At the ML-r²SCAN with hybrid band edges level, amorphous Ge0.7Hf0.3O1.71N0.19 on monolayer WS2 (remark: a learned potential made the glass; this method failed a lab check) shows an Ec(Ge0.7Hf0.3O1.71N0.19) - Ec(WS2) of 0.67 eV.